Estimated by a model fitted to DFT

When a TaS2(0001)/YbIn(100) junction is calculated with surrogate r2SCAN+rVV10, the work of separation is 2.43 J/m².

We ran surrogate r2SCAN+rVV10 on a MoN(10-10)/Sr3Sn2O7(100) junction (remark: this method failed a lab check: work of separation) and found that its work of separation is 1.23 J/m².

When Cmcm ZrGe2(010) on Pnnm In4Se3(010) is calculated with surrogate r2SCAN+rVV10 (remark: this method failed a lab check: work of separation), the work of separation is 0.75 J/m².

We ran surrogate r2SCAN+rVV10 on a Co2MnSi(111)/ZrRu(100) junction and found that its work of separation is 4.7 J/m².

When a LiO(11-20)/CaCN2(01-12) junction is calculated with surrogate r2SCAN+rVV10, the work of separation is 1.34 J/m².

We ran surrogate r2SCAN+rVV10 on a MoO3(100)/As2Te3(001) junction and found that its work of separation is 0.3 J/m².

When a Ni(100)/Ta3Al2C(110) junction is calculated with surrogate r2SCAN+rVV10, the work of separation is 4.67 J/m².

When a Ba2Nb5O9(001)/Na(110) junction is calculated with surrogate r2SCAN+rVV10, the work of separation is 1.14 J/m².

When P-62m Pd2Ge(10-10) on Pnma ZrPtGe(001) is calculated with surrogate r2SCAN+rVV10, the work of separation is 3.06 J/m².

We ran surrogate r2SCAN+rVV10 on a MgPSe3(0001)/hexagonal BN(0001) junction and found that its work of separation is 0.27 J/m².

We ran surrogate r2SCAN+rVV10 on a NbAs(001)/Ir2P(111) junction and found that its work of separation is 4.78 J/m².

We ran surrogate r2SCAN+rVV10 on P63/mcm Y5Ge3(0001) on P63/mmc Nb4AlC3(0001) and found that its work of separation is 3.31 J/m².

When a PtGe2(010)/TiSi2(111) (Fddd) junction is calculated with surrogate r2SCAN+rVV10, the work of separation is 2.09 J/m².

We ran surrogate r2SCAN+rVV10 on a ZrH2(101)/TlInSe2(211) junction (remark: this method failed a lab check: work of separation) and found that its work of separation is 0.94 J/m².

When a Pb(100)/NaBr(100) junction is calculated with surrogate r2SCAN+rVV10 (remark: this method failed a lab check: work of separation), the work of separation is 0.27 J/m².

When a La2O2Se(0001)/CdBr2(0001) [4H polytype] junction is calculated with surrogate r2SCAN+rVV10, the work of separation is 0.37 J/m².